Surrogate-model predictions

surrogate HSE06 hybrid DFT gives a Cl-for-Se substitution paired with a Si-for-Zn substitution in zinc-blende ZnSe (space group F-43m) a binding energy E_b for Cl_Se[+] + Si_Zn[2+] -> (Cl_Se–Si_Zn)[3+] (positive if bound) of -1.01 eV. ML-estimated HSE06 hybrid DFT gives Be on Ge's site next to a vacancy of Si in zinc-blende SiGe (space group F-43m) (an ordered alloy) a binding energy E_b for Be_Ge[2-] + V_Si[-] -> (Be_Ge–V_Si)[3-] (positive if bound) of -0.24 eV. estimated HSE06 hybrid DFT predicts that antisite Si on the O sublattice paired with a Zn-for-Si substitution in zircon-type HfSiO4 has a binding energy E_b for E_F at the VBM (positive if bound) of 3.23 eV. ML-estimated HSE06 hybrid DFT gives a La-for-Ge substitution paired with a Be interstitial defect in rutile GeO2 (space group P4_2/mnm) a binding energy E_b for La_Ge[-] + Be_i[2+] -> (La_Ge–Be_i)[+] (positive if bound) of 1.16 eV. ML-HSE06 hybrid DFT gives antisite As on the Ga sublattice paired with a Cl-for-As substitution in zinc-blende GaAs (space group F-43m) a binding energy E_b for As_Ga[0] + Cl_As[+] -> (As_Ga–Cl_As)[+] (positive if bound) of 1.37 eV. ML-HSE06 hybrid DFT predicts that S on Si's site next to interstitial Mn in diamond cubic Si (space group Fd-3m) has a binding energy E_b for neutral pair from neutral constituents (positive if bound) of 1.5 eV. estimated HSE06 hybrid DFT predicts that a Mn-for-Ga substitution paired with a Ti-for-Ga substitution in wurtzite GaN has a binding energy E_b for neutral pair from neutral constituents (positive if bound) of 1.92 eV. ML-predicted HSE06 hybrid DFT predicts that a substitutional S dopant paired with a substitutional Sc dopant in cubic diamond (C) has a binding energy E_b for neutral pair from neutral constituents (positive if bound) of 3.94 eV. ML-estimated HSE06 hybrid DFT gives a Cu interstitial defect paired with a H interstitial defect in α-quartz SiO2 (space group P3_221) a binding energy E_b for Cu_i[2+] + H_i[+] -> (Cu_i–H_i)[3+] (positive if bound) of -1.79 eV. ML-HSE06 hybrid DFT gives Ca on Hf's site next to interstitial N in monoclinic HfO2 (space group P21/c) a binding energy E_b for neutral pair from neutral constituents (positive if bound) of 3.77 eV. surrogate HSE06 hybrid DFT predicts that a Ca-for-Al substitution paired with a Fe-for-Al substitution in wurtzite AlN (space group P6_3mc) has a binding energy E_b for Ca_Al[-] + Fe_Al[0] -> (Ca_Al–Fe_Al)[-] (positive if bound) of 0.16 eV. ML-predicted HSE06 hybrid DFT predicts that a Sr-for-Ga substitution paired with a Li interstitial defect in β-Ga2O3 has a binding energy E_b for Sr_Ga[0] + Li_i[+] -> (Sr_Ga–Li_i)[+] (positive if bound) of 0.34 eV. ML-predicted HSE06 hybrid DFT gives a Mn-for-Sc substitution paired with a Ni-for-Sc substitution in cubic Sc2O3 a binding energy E_b for Mn_Sc[2+] + Ni_Sc[+] -> (Mn_Sc–Ni_Sc)[3+] (positive if bound) of -0.2 eV. estimated HSE06 hybrid DFT gives an Al-for-Si substitution paired with a Sn-for-Si substitution in beta-Si3N4 a binding energy E_b for Al_Si[0] + Sn_Si[0] -> (Al_Si–Sn_Si)[0] (positive if bound) of 0 eV. ML-predicted HSE06 hybrid DFT predicts that a C-for-B substitution paired with a P-for-B substitution in h-BN has a binding energy E_b for C_B[0] + P_B[-] -> (C_B–P_B)[-] (positive if bound) of 1.09 eV. estimated HSE06 hybrid DFT predicts that an Al-for-In substitution paired with a Cr interstitial defect in bixbyite In2O3 (space group Ia-3) has a binding energy E_b for E_F at midgap (positive if bound) of 0.58 eV. estimated HSE06 hybrid DFT predicts that a Ti-for-Zr substitution paired with a Fe interstitial defect in ordered Hf0.5Zr0.5O2 (space group Pc) (long-range-ordered alloy) has a binding energy E_b for Ti_Zr[0] + Fe_i[0] -> (Ti_Zr–Fe_i)[0] (positive if bound) of 0.55 eV. surrogate HSE06 hybrid DFT gives a Nb-for-Zr substitution paired with a Nb-for-Zr substitution in monoclinic ZrO2 (space group P2_1/c) a binding energy E_b for Fermi level at the host's own trapped hole's level (positive if bound) of -0.08 eV. ML-predicted HSE06 hybrid DFT predicts that a Be-for-La substitution paired with a N interstitial defect in rhombohedral LaAlO3 has a binding energy E_b for Be_La[-] + N_i[2+] -> (Be_La–N_i)[+] (positive if bound) of 2.17 eV. ML-HSE06 hybrid DFT gives a Be interstitial defect paired with a Be interstitial defect in cubic Y2O3 a binding energy E_b for Be_i[-] + Be_i[0] -> (Be_i–Be_i)[-] (positive if bound) of 0.38 eV. ML-estimated HSE06 hybrid DFT predicts that a substitutional In dopant paired with a substitutional vanadium dopant in diamond-cubic Ge (space group Fd-3m) has a binding energy E_b for E_F at midgap (positive if bound) of 0.65 eV. ML-HSE06 hybrid DFT gives Ba on Si's site next to a vacancy of O in ZrSiO4 (space group I41/amd) a binding energy E_b for Ba_Si[2-] + V_O[0] -> (Ba_Si–V_O)[2-] (positive if bound) of 1.42 eV. ML-estimated HSE06 hybrid DFT predicts that a Ge-for-Ga substitution paired with a H interstitial defect in zinc-blende GaP has a binding energy E_b for Ge_Ga[+] + H_i[-] -> (Ge_Ga–H_i)[0] (positive if bound) of 0.84 eV. ML-estimated HSE06 hybrid DFT gives Ni on In's site next to Si on In's site in zinc-blende InP (space group F-43m) a binding energy E_b for Ni_In[0] + Si_In[+] -> (Ni_In–Si_In)[+] (positive if bound) of 0.04 eV.